Note: every value here is a machine-learned estimate of the named method's result; none was calculated or measured. Some random noise has been added.

For the binding energy (positive if they attract) (between neutral defects) of a vacancy of Sn next to Se on O's site in rutile SnO2 (P42/mnm), ML-HSE06 yields about 7.5 eV.
The relaxed work of separation (impurity left on the energetically preferred surface) for a film of Pb(111) on Hf-terminated aluminium diboride-structured HfB$_2$(0001) with 1.3e15 atoms/cm² of S at the interface (remark: not checked against measurements), according to ML-r2SCAN, is 0.9 J m-2.
With ML-HSE06, the E_bind for neutral pair from neutral constituents (isolated defects minus complex) for Sb on W's site next to interstitial S in 2H-WSe2 (P63/mmc) is 0.3 eV.
When the N-on-Ge substitution at the interface of Ni$_3$Sn$_4$ on Ge(110) (remark: an idealized interface) is treated with ML-r2SCAN, the interface segregation energy is -1.20 eV.
